| Crystal | Symmetry | System | Method | Remark | Transition level ε(0/−) measured from the VBM [eV] |
|---|---|---|---|---|---|
| Cu2BeSnTe2Se2 | C2 | N incorporated on the Se sublattice | ML-hybrid DFT (HSE06) | further charges may be stable | 0.0 |
| Sc2CF2 | P-3m1 | O incorporated on the F sublattice | ML-r2SCAN+rVV10 with HSE06 band edges | further charges may be stable | 0.2 |
| ruthenium dioxide | Pnma | N incorporated on the O sublattice | ML-DD-RSH-CAM | further charges may be stable | 1.4 |
| GdTa5Zn2As2O21 | P-1 | N incorporated on the O sublattice | ML-r2SCAN with HSE06 band edges | further charges may be stable | 2.1 |
| Sc2Sn2O7 (scandium tin oxide) | C2/m | Cr incorporated on the Sc sublattice | ML-hybrid DFT (HSE06) | further charges may be stable | 4.3 |
| germanium disulfide | P42/nmc | F incorporated on the S sublattice | ML-DD-RSH-CAM | further charges may be stable | 1.7 |
| calcium ferrite | P63 | Te incorporated on the O sublattice | ML-r2SCAN with HSE06 band edges | further charges may be stable | 3.5 |
| BiCuPdSe3 | P212121 | N on Se's site | ML-r2SCAN with HSE06 band edges | further charges may be stable | 0.0 |
| beta-beryllium oxide | - | Li incorporated on the Be sublattice | ML-r2SCAN with HSE06 band edges | further charges may be stable | 1.8 |
| BeZnGe2As4 | I-4 | Li incorporated on the Be sublattice | ML-r2SCAN with HSE06 band edges | further charges may be stable | 0.0 |
| Ag2In2Te3S | C2 | N incorporated on the S sublattice | ML-r2SCAN+rVV10 with HSE06 band edges | further charges may be stable | 0.0 |
| YAB | R32 | Ga incorporated on the Y sublattice | ML-r2SCAN with HSE06 band edges | further charges may be stable | 5.4 |